Estimated by a model fitted to DFT

When P63/mmc PtSn(10-10) on P63/mmc MoTe2(0001) is calculated with ML-r2SCAN+rVV10 (remark: this method failed a lab check: work of separation), the work of separation W_sep is 0.48 J/m². We ran ML-r2SCAN+rVV10 on WB2(10-12) on KCl(100) (remark: this method failed a lab check: work of separation) and found that its work of separation W_sep is 0.59 J/m². We ran ML-r2SCAN+rVV10 on MgF2(100) on BaAgP(10-10) and found that its work of separation W_sep is 0.31 J/m². When Fm-3m HgPo(100) on Fd-3m Bi2Ru2O7(100) is calculated with ML-r2SCAN+rVV10, the work of separation W_sep is 1.07 J/m². We ran ML-r2SCAN+rVV10 on RuAl(100) on Tm(0001) and found that its work of separation W_sep is 5.06 J/m². When BaMoO3(110) on SrTiO3(110) is calculated with ML-r2SCAN+rVV10 (remark: this method failed a lab check: work of separation), the work of separation W_sep is 3.27 J/m². When HfB2(10-11) on Mo3B2(100) is calculated with ML-r2SCAN+rVV10, the work of separation W_sep is 4.36 J/m². We ran ML-r2SCAN+rVV10 on YbPd(111) on Cr2AlC(0001) and found that its work of separation W_sep is 3.45 J/m². When Ni3Sn4(100) on NaTlO2(10-14) is calculated with ML-r2SCAN+rVV10 (remark: this method failed a lab check: work of separation), the work of separation W_sep is 1.47 J/m². When Fm-3m Ni(100) on Cmcm ScSi(111) is calculated with ML-r2SCAN+rVV10, the work of separation W_sep is 3.75 J/m². We ran ML-r2SCAN+rVV10 on PtSe2(0001) on Nb3Te(111) and found that its work of separation W_sep is 2.28 J/m². We ran ML-r2SCAN+rVV10 on ScNi2(111) on ScCl3(0001) (remark: this method failed a lab check: work of separation) and found that its work of separation W_sep is 0.71 J/m².